Estimated by a model fitted to DFT

According to ML-HSE06, Se migration by the vacancy mechanism in HfO2 in P21/c (monoclinic, on O's site, paired with a vacancy of O, charge +2) has a migration barrier of 2.7 eV.
At the estimated r2SCAN level, diffusion of interstitial vanadium in cubic SiC (carborundum) in F-43m, No. 216 (3C, q=+1) shows a migration barrier of 2.77 eV.
At the estimated HSE06 level, diffusion of interstitial Ta in cubic CdTe (cadmium(II) telluride) in F-43m, No. 216 (zinc-blende, q=0) shows a migration barrier of 1.06 eV.
According to ML-r2SCAN, diffusion of the Y_Zn-V_Zn complex in cubic ZnS (zinc monosulfide) in F-43m, No. 216 (zinc-blende, q=-1) has a migration barrier of 1.52 eV.
At the ML-HSE06 level, diffusion of the Zr_Be-V_Be complex in hexagonal BeO (beryllium monoxide) in P63mc, No. 186 (wurtzite, q=0) shows a migration barrier of 2.47 eV.
At the estimated r2SCAN level, diffusion of interstitial Ni in monoclinic ZrO2 (zirconium(IV) oxide) in P21/c, No. 14 (monoclinic, q=+1) shows a migration barrier of 2.4 eV.
At the estimated HSE06 level, diffusion of interstitial Ru in cubic AlAs (aluminium arsenide) in F-43m, No. 216 (zinc-blende, q=+2) shows a migration barrier of 1.54 eV.
According to ML-predicted r2SCAN, diffusion of interstitial W in monoclinic Ga2O3 (gallium sesquioxide) in C2/m, No. 12 (β-phase, q=+1) has a migration barrier of 0.94 eV.